Approximate values from a learned model for real and hypothetical materials

According to an ML model of a learned potential, Si22As29Sb10Te34S5 glass has a ρ_mass of 4.56 g/cm^3.
According to an ML model of a learned potential, 59.2SiO2·21.1Al2O3·19.7Y2O3 glass has a ρ_mass of 3.30 g/cm^3.